Surrogate-model predictions

Formula & Functional & Work of separation W_sep [J/m2] \\
\hline
ZrW2(100)/HfB2(11-20) junction & ML-r²SCAN+rVV10 & 5.64 \\
Cmcm BaPdS2(010) on P3121 BaZnO2(10-10) & ML-r²SCAN+rVV10 & 1.27 \\
CeO2(110)/GaSb(110) junction & ML-r²SCAN+rVV10 & 0.47 \\
R-3m AgScO2(01-12) on Fm-3m KBr(110) & ML-r²SCAN+rVV10 & 0.73 \\